Machine-learning estimates, not calculations

With surrogate r2SCAN+rVV10, we obtain for Zr(0001) on AlPO4(10−12) (berlinite structure) (remark: this method failed a lab check: a work of adhesion's change between two substrates) a work of separation W_sep of 1.89 J/m2. Calculations on Fm-3m Co2MnGa(110) on Fd-3m MgAl2O4(110) with surrogate r2SCAN+rVV10 (remark: this method failed a lab check: work of separation) yield a work of separation W_sep of 1.61 J/m2. With surrogate r2SCAN+rVV10, we obtain for P63/mmc Cd(10-10) on P6/mmm LaGa2(10-11) a work of separation W_sep of 1.56 J/m2. With surrogate r2SCAN+rVV10, we obtain for the Rh(001)–FeB-structured TiSi(210) interface (remark: this method has passed no lab check, and failed one on pairs that react) a work of separation W_sep of 4.99 J/m2. Calculations on the Sb(0001)–caesium chloride-structured RuSi(110) interface with surrogate r2SCAN+rVV10 (remark: this method has passed no lab check, and failed one on pairs that react) yield a work of separation W_sep of 1.12 J/m2. With surrogate r2SCAN+rVV10, we obtain for Fm-3m Rb2O(111) on I4mm Pb2ZrTiO6(110) [perovskite (100)] a work of separation W_sep of 1.27 J/m2. With surrogate r2SCAN+rVV10, we obtain for a tetragonal CoF2(100)/TiO2(101) (I4_1/amd) stack a work of separation W_sep of 0.88 J/m2. Calculations on Fm-3m Rh(110) on Fm-3m Ni(100) with surrogate r2SCAN+rVV10 yield a work of separation W_sep of 4.24 J/m2. With surrogate r2SCAN+rVV10, we obtain for a cubic Pt(110)/cubic Cu15Si4(110) stack a work of separation W_sep of 4.39 J/m2. Calculations on an orthorhombic Si2N2O(110)/orthorhombic PtF4(010) stack with surrogate r2SCAN+rVV10 yield a work of separation W_sep of 2.75 J/m2. Calculations on an orthorhombic In4Se3(010)/hexagonal KSnAs(10-10) stack with surrogate r2SCAN+rVV10 yield a work of separation W_sep of 0.46 J/m2. With surrogate r2SCAN+rVV10, we obtain for Pm-3m RuAl(111) on Pnma Ni2Ge(101) a work of separation W_sep of 4.25 J/m2. Calculations on a hexagonal ZrTe(11-20)/rhombohedral Bi4Se3(0001) stack with surrogate r2SCAN+rVV10 yield a work of separation W_sep of 1.31 J/m2. With surrogate r2SCAN+rVV10, we obtain for Fm-3m CdO(100) on I4/mmm XeF2(101) a work of separation W_sep of 0.4 J/m2. Calculations on a monoclinic Pd7Se2(001)/tetragonal Sr3Ti2O7(001) stack with surrogate r2SCAN+rVV10 (remark: this method failed a lab check: work of separation) yield a work of separation W_sep of 1.16 J/m2. Calculations on Pm-3m LiTl(100) on P63/mmc Co(10-10) with surrogate r2SCAN+rVV10 yield a work of separation W_sep of 2.19 J/m2. With surrogate r2SCAN+rVV10, we obtain for a tetragonal CoSn2(101)/trigonal Hf2N2S(0001) stack (remark: this method failed a lab check: work of separation) a work of separation W_sep of 0.82 J/m2. Calculations on a tetragonal CuAu(101)/cubic Rh(110) stack with surrogate r2SCAN+rVV10 yield a work of separation W_sep of 3.31 J/m2. With surrogate r2SCAN+rVV10, we obtain for Fm-3m Pt(111) on C2/m CoGe(110) a work of separation W_sep of 3.62 J/m2. With surrogate r2SCAN+rVV10, we obtain for a cubic ZrRh3(100)/cubic HfPdSn(100) stack (remark: this method failed a lab check: work of separation) a work of separation W_sep of 3.88 J/m2. With surrogate r2SCAN+rVV10, we obtain for a hexagonal AuSn(10-10)/cubic Pd(110) stack a work of separation W_sep of 3.26 J/m2. Calculations on a cubic ThRh3(100)/tetragonal Ti4O5(100) stack with surrogate r2SCAN+rVV10 yield a work of separation W_sep of 4.18 J/m2. Calculations on an orthorhombic CaCl2(110)/cubic InAs(100) stack with surrogate r2SCAN+rVV10 yield a work of separation W_sep of 0.36 J/m2. With surrogate r2SCAN+rVV10, we obtain for a cubic ZrRu(110)/tetragonal ScVO4(101) stack (remark: this method failed a lab check: work of separation) a work of separation W_sep of 2.33 J/m2. With surrogate r2SCAN+rVV10, we obtain for a tetragonal Cu2ZnGeS4(110)/orthorhombic Sr2GeSe4(100) stack a work of separation W_sep of 0.9 J/m2. Calculations on an orthorhombic YScO3(110)/rhombohedral GaF3(01-12) stack with surrogate r2SCAN+rVV10 yield a work of separation W_sep of 1.83 J/m2. With surrogate r2SCAN+rVV10, we obtain for R-3m NaHoS2(10-14) on Cc Cu2SiSe3(010) a work of separation W_sep of 0.67 J/m2. Calculations on the Ca(111)–lithium metasilicate-structured Li2SiO3(100) interface with surrogate r2SCAN+rVV10 (remark: this method failed a lab check: a work of adhesion's change between two substrates) yield a work of separation W_sep of 0.56 J/m2. Calculations on the CuAu(101)–GeO2(110) (rutile type) interface with surrogate r2SCAN+rVV10 (remark: this method failed a lab check: a work of adhesion's change between two substrates) yield a work of separation W_sep of 0.92 J/m2. Calculations on a cubic BaSnO3(110)/rhombohedral KPrS2(10-14) stack with surrogate r2SCAN+rVV10 yield a work of separation W_sep of 0.93 J/m2. Calculations on a cubic LuIr2(110)/orthorhombic ZrSi2(010) stack with surrogate r2SCAN+rVV10 yield a work of separation W_sep of 4.9 J/m2. With surrogate r2SCAN+rVV10, we obtain for an orthorhombic Y3Ge5(010)/cubic Ti3InN(100) stack a work of separation W_sep of 2.16 J/m2.